Predictions of a model fitted to DFT for known or invented materials:

1. F-43m InP(110) on P63/mmc InGaO3(0001): ML-r2SCAN+rVV10 (remark: this method failed a lab check) W_sep 0.9 J/m²
2. Bi2Te3 (0001) [R-3m] on top of AlGaN2 (010) [Pmc2_1] [wurtzite (10-10)]: ML-r2SCAN+rVV10 (remark: this method failed a lab check) W_sep 0.5 J/m²
3. CuAu3 (110) [Pm-3m] on top of Ta3P5 (110) [Cmcm]: ML-r2SCAN+rVV10 (remark: this method failed a lab check) W_sep 2.2 J/m²
4. NbGa3 (112) [I4/mmm] on top of NdSe (100) [Fm-3m]: ML-r2SCAN+rVV10 (remark: this method failed a lab check) W_sep 1.6 J/m²
5. FeRh (100) [Pm-3m] on top of FeSi (100) [P2_13]: ML-r2SCAN+rVV10 (remark: this method failed a lab check) W_sep 4.8 J/m²
6. InSe (0001) [P6_3/mmc] on top of SnO2 (110) [P4_2/mnm]: ML-r2SCAN+rVV10 (remark: this method failed a lab check) W_sep 0.3 J/m²
7. Fm-3m SrSe(100) on Pm-3m HoRh(110), fit 2: ML-r2SCAN+rVV10 (remark: this method failed a lab check) W_sep 1.0 J/m²
8. Mo5Si3 (100) [I4/mcm] on top of Co (100) [Fm-3m]: ML-r2SCAN+rVV10 (remark: this method failed a lab check) W_sep 4.1 J/m²
9. Pnnm FeP2(010) on Fm-3m TaC(100), fit 2: ML-r2SCAN+rVV10 (remark: this method failed a lab check) W_sep 1.7 J/m²
10. Ba3SnO (111) [Pm-3m] on top of TeO3 (10-11) [R-3c]: ML-r2SCAN+rVV10 (remark: this method failed a lab check) W_sep 4.6 J/m²
11. Al (100) [Fm-3m] on top of Cu6Sn5 (110) [C2/c]: ML-r2SCAN+rVV10 (remark: this method failed a lab check) W_sep 2.0 J/m²
12. I-43d Th3P4(100) on R-3m SrNiF6(11-20): ML-r2SCAN+rVV10 (remark: this method failed a lab check) W_sep 3.2 J/m²